# Surrogate-model predictions for real and hypothetical materials

With ML-r²SCAN, we obtain for YSn2 (Cmmm, no. 65) an average phonon frequency ⟨ω⟩ of 109 1/cm.

Calculations on PbCd2HfO6 (R3, no. 146) with ML-r²SCAN yield an average phonon frequency ⟨ω⟩ of 291 1/cm.

With ML-r²SCAN, we obtain for Ca5Tm8Cu4O21 (I4/m, no. 87) an average phonon frequency ⟨ω⟩ of 304 1/cm.

With ML-r²SCAN, we obtain for dicalcium silicate (Ca2SiO4) (P21/m, no. 11) an average phonon frequency ⟨ω⟩ of 409 1/cm.

Calculations on La7AlSb8 (F-43m, no. 216) with ML-r²SCAN+rVV10 yield an average phonon frequency ⟨ω⟩ of 111 1/cm.

With ML-r²SCAN, we obtain for BaAg6O4 (Pnna, no. 52) an average phonon frequency ⟨ω⟩ of 188 1/cm.

Calculations on barium orthostannate (Ba2SnO4) (P21/m, no. 11) with ML-r²SCAN yield an average phonon frequency ⟨ω⟩ of 259 1/cm.

With ML-r²SCAN, we obtain for Ba2CuTcS6 (I4/m, no. 87) an average phonon frequency ⟨ω⟩ of 174 1/cm.

Calculations on Sr6CoN5 (P63/mcm, no. 193) with ML-r²SCAN yield an average phonon frequency ⟨ω⟩ of 233 1/cm.

Calculations on Na2InAlSe4 (I-4, no. 82) with ML-r²SCAN+rVV10 yield an average phonon frequency ⟨ω⟩ of 160 1/cm.

Calculations on Nb2O5 (Pmmn) with ML-r²SCAN yield an average phonon frequency ⟨ω⟩ of 382 1/cm.

With ML-r²SCAN+rVV10, we obtain for PdS2 (R-3m) an average phonon frequency ⟨ω⟩ of 242 1/cm.

With ML-r²SCAN, we obtain for Tl4TiO3S (P21/m, no. 11) an average phonon frequency ⟨ω⟩ of 197 1/cm.

With ML-r²SCAN, we obtain for SiPSe (C2, no. 5) an average phonon frequency ⟨ω⟩ of 265 1/cm.

Calculations on BaHf4Si2GeRuO17 (P-1) with ML-r²SCAN yield an average phonon frequency ⟨ω⟩ of 405 1/cm.

Calculations on KTmTe2 (R-3m) with ML-r²SCAN+rVV10 yield an average phonon frequency ⟨ω⟩ of 100 1/cm.

Calculations on MgGeMoO5 (C2/c) with ML-r²SCAN+U yield an average phonon frequency ⟨ω⟩ of 389 1/cm.

With ML-r²SCAN, we obtain for Li4SrCaSi2O8 (Pbcm) an average phonon frequency ⟨ω⟩ of 441 1/cm.

With ML-r²SCAN, we obtain for antimony pentoxide (Sb2O5) (P-1, no. 2) an average phonon frequency ⟨ω⟩ of 406 1/cm.

Calculations on Li3Sc2CdSe2Cl7 (P21) with ML-r²SCAN yield an average phonon frequency ⟨ω⟩ of 178 1/cm.

With ML-r²SCAN+rVV10, we obtain for Rb3Ac2PuTe8Mo2S2 (C2/c) an average phonon frequency ⟨ω⟩ of 112 1/cm.

With ML-r²SCAN, we obtain for aluminum oxyfluoride (AlOF) (P42/m, no. 84) an average phonon frequency ⟨ω⟩ of 447 1/cm.

With ML-r²SCAN+rVV10, we obtain for Er4Ti2Ni3Ge3S19 (P1) an average phonon frequency ⟨ω⟩ of 222 1/cm.

With ML-r²SCAN+rVV10, we obtain for SnH (P-3m1, no. 164) an average phonon frequency ⟨ω⟩ of 541 1/cm.

Calculations on MgIn2Se4 (I-4) with ML-r²SCAN yield an average phonon frequency ⟨ω⟩ of 150 1/cm.

Calculations on Sr3Al2P4 (C2/c, no. 15) with ML-r²SCAN yield an average phonon frequency ⟨ω⟩ of 211 1/cm.

Calculations on Sr4GaPtO8 (Cmmm) with ML-r²SCAN+U yield an average phonon frequency ⟨ω⟩ of 284 1/cm.

With ML-r²SCAN, we obtain for Bi3Ga5O12 (C2) an average phonon frequency ⟨ω⟩ of 333 1/cm.

Calculations on LiSnBO4 (I-4) with ML-r²SCAN yield an average phonon frequency ⟨ω⟩ of 494 1/cm.

With ML-r²SCAN+U, we obtain for FeGaF6 (R-3) an average phonon frequency ⟨ω⟩ of 306 1/cm.

With ML-r²SCAN, we obtain for AgPd2 (P2221, no. 17) an average phonon frequency ⟨ω⟩ of 129 1/cm.

With ML-r²SCAN, we obtain for HfSn9O20 (C2/m, no. 12) an average phonon frequency ⟨ω⟩ of 382 1/cm.